Estimated by a model fitted to DFT

formula  symmetry  system  theory  result
4H-SiC  -  Si-site H with an adjacent Si vacancy in charge state -1  surrogate r2SCAN  activation energy for migration 4.8 eV
diamond cubic Si  Fd-3m  C atom at an interstitial site paired with a Li interstitial  surrogate HSE06  binding energy of the pair in charge state +1 0.71 eV
α-Al2O3  -  one Na atom in an interstitial position next to Ca occupying one Al site  surrogate HSE06  equilibrium binding energy at mid-gap 0.61 eV
polar orthorhombic HfO2  -  Ta at a Hf site beside a Mo_Hf substitution  ML-HSE06  energy gain upon Mo_Hf(-1) + Ta_Hf(0) → Mo_Hf–Ta_Hf(-1) 0.33 eV
wurtzite GaN  -  Y interstitial [+1]  ML-HSE06  diffusion barrier 1.79 eV
low quartz (SiO2)  -  vacancy of O next to interstitial H  ML-predicted HSE06  binding energy of the neutral pair 1.08 eV